Calculated results with some random noise added

approximate HSE06 predicts that the Ca_Ga-N_O complex in β-Ga2O3 has a binding energy of the pair in charge state +3 of 1.59 eV.

approximate HSE06 predicts that a N atom occupying an O site paired with Sr in place of one Hf atom in HfZrO4 (Pc) (an ordered alloy) has a neutral binding energy of 2.43 eV.

approximate HSE06 predicts that a nearest-neighbor pair of an O interstitial and a H_i interstitial in diamond-cubic Ge (Fd-3m) has a neutral binding energy of 1.05 eV.

approximate HSE06 predicts that a nearest-neighbor pair of a C interstitial and Mg substituting for Si in 4H-SiC (P63mc) (remark: Mg_Si–C_i can rearrange into a lower defect) has an energy lowering upon pairing, Mg_Si(-2) + C_i(+1) → Mg_Si–C_i(-1) of 1.45 eV.